Estimates, from a fitted model

ML-estimated band gap [electron volts]:
Rb2Hg3Si2S8: 2.9
KBiSb2Te5: 0.35
ErBi2N4Cl: 1.4
Cu2PI: 1.8
Ba3Ge(BiSe4)2: 0.9
Sn0.7Co0.3O: 1.6
NbNS (P21/c): 1.5
RbY2Cu0.9Ag0.1S4: 2.1
Dy0.97Y0.03H3O3: 5.6
Cu3ScO0.15S2.85: 1.2
TeS2 (tellurium disulfide): 1.8
Sb2S0.38Se2.62: 1.2
LiMgP0.88V0.12O4 (Pnma): 4.3
SrYb2S4: 2.4
LaZn2.97Cd0.03P3: 0.40
Eu2Si2PdS6O: 1.9
Ca4OSe2Te: 3.2
Tb2SiI2: 0.43
CoInO2: 1.6
AlSb0.85As0.15: 1.6
Lu0.27Yb0.73VO4 (I41/amd): 3.7
Mn3Re2O7: 1.8
CaHI0.96Br0.04: 4.7
ordered Al0.25Ga0.75Sb: 1.0